crystal, symmetry, functional, remark, result
monoclinic Li2EuGeTeO3, Cm, ML-r2SCAN, -, distance to the next valence band of its spin 0.000 eV
orthorhombic Tm2ZrS5, Pnma, ML-r2SCAN, 4f levels left out, r2SCAN gap without the coupling 1.52 eV